Machine-learning estimates, not calculations

{"formula": "2H-MoS2", "sg": "P63/mmc", "case": "interstitial C atom directly beside Sn occupying one Mo site", "xc": "ML-predicted HSE06", "binding energy of the complex formed via Sn_Mo(-1) + C_i(+1) → Sn_Mo–C_i(0) [eV]": 2.05}
{"formula": "α-quartz GeO2", "case": "Be_i interstitial beside a germanium vacancy", "xc": "surrogate HSE06", "binding energy of the complex formed via v_Ge(0) + Be_i(+2) → v_Ge–Be_i(+2) [eV]": 1.21}
{"formula": "beta-Ga2O3", "sg": "C2/m", "case": "extra, interstitial C atom next to interstitial H", "xc": "ML-predicted HSE06", "binding energy (positive if they attract) (C_i(+2) + H_i(+1) → C_i–H_i(+3)) [eV]": -0.45}
{"formula": "c-Si", "case": "Pt_Si substitutional defect directly beside the Ag_Si substitutional defect", "xc": "ML-HSE06", "binding energy (positive if they attract) (between neutral defects) [eV]": 1.54}
{"formula": "cubic BN", "case": "complex of carbon replacing a boron atom and a F_N substitution", "xc": "ML-predicted HSE06", "neutral binding energy [eV]": 2.67}
{"formula": "AlN", "case": "Mn_i carrying total charge +1, wurtzite", "xc": "surrogate r2SCAN", "energy barrier for diffusion (excluding formation) [eV]": 2.58}
{"formula": "tetragonal ZrO2", "case": "diffusing Cr interstitials in charge state +2", "xc": "ML-predicted r2SCAN", "migration barrier [eV]": 1.75}
{"formula": "monoclinic HfO2", "case": "Be on the Hf site paired with In on the Hf site", "xc": "ML-estimated HSE06", "binding energy (positive if they attract) (Fermi level at the conduction band's bottom) [eV]": -0.15}
{"formula": "C", "sg": "Fd-3m", "case": "Ge on C's site next to interstitial Cl", "xc": "estimated HSE06", "pair binding energy (Ge_C(0) + Cl_i(+1) → Ge_C–Cl_i(+1)) [eV]": 0.12}
{"formula": "bixbyite Y2O3", "case": "nearest-neighbour pair of substitutional N on the O site and K on the Y sublattice", "xc": "ML-predicted HSE06", "neutral binding energy [eV]": 3.15}
{"formula": "4H-SiC", "case": "Co_i-F_i complex", "xc": "ML-HSE06", "remark": "shallow levels aren't counted", "energy of the +2/+1 transition below the conduction band bottom [eV]": 2.99}
{"formula": "TaC", "sg": "Fm-3m", "case": "C-site Mo with an adjacent C vacancy, rock-salt", "xc": "estimated r2SCAN", "kinetic barrier to long-range diffusion [eV]": 4.15}